Machine-learning estimates for possibly hypothetical materials.

SrMg5Be5ZnS12 in Cc was studied in ML-DFT (r2SCAN), where its mean lattice thermal conductivity with one isotope of each element at 300 K by the Boltzmann equation in r2SCAN equals 3.3 W/(m K).

Li₈PtO₆ in #148 (300 K) was studied in ML-DFT (r2SCAN), where its isotopically pure lattice thermal conductivity equals 5.0 W/(m K).

Within ML-DFT (r2SCAN), CuZrO₃ in #2 (300 K) is found to have an isotopically pure lattice thermal conductivity of 8.0 W/(m K).

Within ML-r2SCAN+rVV10, CdAs₂ in #33 is found to have a mean lattice thermal conductivity with one isotope of each element at 300 K by the Boltzmann equation in r2SCAN of 4.6 W/(m K).

Within ML-DFT (r2SCAN), NaScRuH₆ in #216 (300 K) is found to have an isotopically pure lattice thermal conductivity of 9.7 W/(m K).

Within ML-DFT (r2SCAN), ZnAl2GeP4 in I-42m (temperature: 300) is found to have a mean lattice thermal conductivity with one isotope of each element at 300 K by the Boltzmann equation in r2SCAN of 40 W/(m K).

Within ML-DFT (r2SCAN), Lu₅C₂Cl₉ in #29 (300 K) is found to have an isotopically pure lattice thermal conductivity of 0.71 W/(m K).

LaTa2NbN6 in P212121 (at 300 K) was studied in ML-DFT (r2SCAN), where its isotopically pure lattice thermal conductivity equals 2.95 W/(m K).

Within ML-r2SCAN+rVV10, Ba₂CaP₂ in #14 (300 K) is found to have an isotopically pure lattice thermal conductivity of 1.17 W/(m K).

Within ML-DFT (r2SCAN), Al₈SiO₁₄ in #26 is found to have a mean lattice thermal conductivity with one isotope of each element at 300 K by the Boltzmann equation in r2SCAN of 15.9 W/(m K).

Within ML-DFT (r2SCAN), MgGa₁₈Se₂₁S₂ in #42 (300 K) is found to have an isotopically pure lattice thermal conductivity of 5.9 W/(m K).

Within ML-DFT (r2SCAN), Zn₂Ga₂S₅ in #4 (300 K) is found to have an isotopically pure lattice thermal conductivity of 10.8 W/(m K).

MgAl₂Te₄ in #82 was studied in ML-r2SCAN+rVV10, where its mean lattice thermal conductivity with one isotope of each element at 300 K by the Boltzmann equation in r2SCAN equals 5.1 W/(m K).

KPrSe₂ in #166 (300 K) was studied in ML-r2SCAN+rVV10, where its isotopically pure lattice thermal conductivity equals 3.9 W/(m K).

NdCu₃Co₄O₁₂ in #204 (300 K) was studied in ML-r2SCAN+U, where its isotopically pure lattice thermal conductivity equals 27.7 W/(m K).

Na₈Mg₃Be₃O₁₀ in #15 (300 K) was studied in ML-DFT (r2SCAN), where its isotopically pure lattice thermal conductivity equals 2.73 W/(m K).

S₂MoAs₃ in #12 was studied in ML-r2SCAN+D4, where its mean lattice thermal conductivity with one isotope of each element at 300 K by the Boltzmann equation in r2SCAN equals 13.8 W/(m K).

Within ML-DFT (r2SCAN), CuMg₂InS₄ in #31 is found to have a mean lattice thermal conductivity with one isotope of each element at 300 K by the Boltzmann equation in r2SCAN of 6.9 W/(m K).

Sr2CaGd6S6F12 in R-3 (temperature: 300) was studied in ML-DFT (r2SCAN), where its mean lattice thermal conductivity with one isotope of each element at 300 K by the Boltzmann equation in r2SCAN equals 1.75 W/(m K).

Within ML-r2SCAN+U, Cr₅O₈ in #12 (300 K) is found to have an isotopically pure lattice thermal conductivity of 25.4 W/(m K).

Within ML-DFT (r2SCAN), Rb6ScCuTePb8Au2 in F-43m (at 300 K) is found to have an isotopically pure lattice thermal conductivity of 0.301 W/(m K).

Rb₂ReCl₆ in #225 (300 K) was studied in ML-r2SCAN+rVV10, where its isotopically pure lattice thermal conductivity equals 0.74 W/(m K).

CsYZnO₃ in #63 was studied in ML-DFT (r2SCAN), where its mean lattice thermal conductivity with one isotope of each element at 300 K by the Boltzmann equation in r2SCAN equals 3.7 W/(m K).

Within ML-r2SCAN+rVV10, Li₃Mn₂US₆ in #12 is found to have a mean lattice thermal conductivity with one isotope of each element at 300 K by the Boltzmann equation in r2SCAN of 1.92 W/(m K).